# ML estimates for real and hypothetical materials

ML-r2SCAN predicts that As2IrAgTi (I4mm) has an absorption of a small sphere in water (700 to 1350 nm) of 4.86 μm²/μm³.
ML-r2SCAN gives Fe6NiPd (#65) an absorption of a small sphere in water (700 to 1350 nm) of 5.02 μm²/μm³.
ML-r2SCAN gives Zr2TaRu3 (#65) an absorption of a small sphere in water (700 to 1350 nm) of 5.56 μm²/μm³.
ML-r2SCAN gives L12 AgPd3 an absorption of a small sphere in water (700 to 1350 nm) of 4.06 μm²/μm³.
ML-r2SCAN predicts that Ga2Sc9Zn (#123) has an absorption of a small sphere in water (700 to 1350 nm) of 5.01 μm²/μm³.
ML-r2SCAN predicts that ScHf2Ag5 (#55) has an absorption of a small sphere in water (700 to 1350 nm) of 5.92 μm²/μm³.
ML-r2SCAN+rVV10 gives LaScS2 (#166) an absorption of a small sphere in water (700 to 1350 nm) of 7.39 μm²/μm³.
ML-r2SCAN predicts that Mg5Ge (Cmmm) has an absorption of a small sphere in water (700 to 1350 nm) of 2.74 μm²/μm³.
ML-r2SCAN predicts that La2Pt2SbP (P3m1) has an absorption of a small sphere in water (700 to 1350 nm) of 4.56 μm²/μm³.
ML-r2SCAN gives YPt2Bi2 (#129) an absorption of a small sphere in water (700 to 1350 nm) of 5.33 μm²/μm³.
ML-r2SCAN gives TiV6W (#38) an absorption of a small sphere in water (700 to 1350 nm) of 4.61 μm²/μm³.
ML-r2SCAN gives Hf2Ag3Pt3 (#47) an absorption of a small sphere in water (700 to 1350 nm) of 4.17 μm²/μm³.
ML-r2SCAN gives Sr3Rh4Ag2 (C2/m) an absorption of a small sphere in water (700 to 1350 nm) of 5.37 μm²/μm³.
ML-r2SCAN predicts that La2Au3AgSb4 (#115) has an absorption of a small sphere in water (700 to 1350 nm) of 4.97 μm²/μm³.
ML-r2SCAN gives Pt4Y2Bi3 (C2/m) an absorption of a small sphere in water (700 to 1350 nm) of 4.80 μm²/μm³.
ML-r2SCAN gives LaPd3Si2 (Imma) an absorption of a small sphere in water (700 to 1350 nm) of 7.20 μm²/μm³.
ML-r2SCAN gives YMg4Si2 (#65) an absorption of a small sphere in water (700 to 1350 nm) of 4.73 μm²/μm³.
ML-r2SCAN predicts that CrB-type PrGa has an absorption of a small sphere in water (700 to 1350 nm) of 6.65 μm²/μm³.
ML-r2SCAN gives NbCo2Pt (#123) an absorption of a small sphere in water (700 to 1350 nm) of 1.84 μm²/μm³.
ML-r2SCAN predicts that TaVB3 (Cmcm) has an absorption of a small sphere in water (700 to 1350 nm) of 4.49 μm²/μm³.
ML-r2SCAN predicts that La5ZrPt6 (Immm) has an absorption of a small sphere in water (700 to 1350 nm) of 7.23 μm²/μm³.
ML-r2SCAN predicts that MnRhAlZn (F-43m) has an absorption of a small sphere in water (700 to 1350 nm) of 8.6 μm²/μm³.
ML-r2SCAN+rVV10 gives TaMg2Se6 (#44) an absorption of a small sphere in water (700 to 1350 nm) of 4.72 μm²/μm³.
ML-r2SCAN gives CaScRuRh (#216) an absorption of a small sphere in water (700 to 1350 nm) of 6.15 μm²/μm³.
ML-r2SCAN gives Sb2AuZn2 (#12) an absorption of a small sphere in water (700 to 1350 nm) of 4.61 μm²/μm³.
ML-r2SCAN gives SrCa5Mg4Si2Rh2 (#111) an absorption of a small sphere in water (700 to 1350 nm) of 7.05 μm²/μm³.
ML-r2SCAN predicts that TiNb2Te6 (#12) has an absorption of a small sphere in water (700 to 1350 nm) of 8.26 μm²/μm³.
ML-r2SCAN gives SrLaAu2P2 (#164) an absorption of a small sphere in water (700 to 1350 nm) of 4.69 μm²/μm³.
ML-r2SCAN gives Sr2EuZn3Ga6Ir6 (#63) an absorption of a small sphere in water (700 to 1350 nm) of 5.56 μm²/μm³.
ML-r2SCAN predicts that NdZnSn (#194) has an absorption of a small sphere in water (700 to 1350 nm) of 3.59 μm²/μm³.
ML-r2SCAN predicts that LaAu2Ga (P-1) has an absorption of a small sphere in water (700 to 1350 nm) of 5.16 μm²/μm³.
ML-r2SCAN predicts that BaCu2ZnGa (#44) has an absorption of a small sphere in water (700 to 1350 nm) of 4.28 μm²/μm³.